Estimates, from a fitted model

For each compound: ML-estimated volume per atom [Å³]; ML-estimated highest phonon frequency [cm⁻¹]; ML-estimated characteristic Debye temperature [K]
FeMo1.99Cr0.01H4NO8 11.7, 2219, 339
Sc2FeSe4 [No. 227] 24, 279, 261
Ga0.15Cu0.85Bi2H5C5IBr 16.9, 3072, 180
Cd0.4Ni0.6 14.3, 261, 284
BH5Ge5INF4 [No. 15] 16.5, 2568, 179
CaZrGe2O7 13.1, 911, 470
K2CoGe 32, 350, 173
CdPt 16.6, 161, 232
La2Sn5Ni2 23, 215, 244
Ta10Se40I3 27, 297, 163
FePd2Sb 15.7, 180, 208
Cs2AgP 35, 308, 128
Na1.2Mg0.8SrVP2O9 11.8, 1135, 528
CsP2Ru2 [No. 139] 22, 457, 261
ScSi3 16.0, 413, 589
LiZnHSO5 10.1, 2412, 449
Sm2W3O12 14.5, 958, 297
Rb4Al3S14 27, 563, 199
C3H10N9Br 9.8, 3773, 291
SrGe2H6O8 10.6, 2557, 400
Mg2AgGaTe4 31, 265, 187
Ta4Bi10O25 14.5, 859, 294
Zn4MgFe4Li6C2O18 10.3, 1094, 509
CrTiNb2O10 14.4, 1014, 438
La3FeS5 23, 348, 283
HoAgSe2 25, 188, 201
aluminium dichloride 28, 524, 176
EuFe6Sn6 17.8, 276, 318
BaRhAu [P63/mmc] 23, 181, 155
RbYbSiS4 25, 561, 219
AuNbH4NO4F 10.8, 2802, 261
LiSc2RuO6 10.6, 754, 541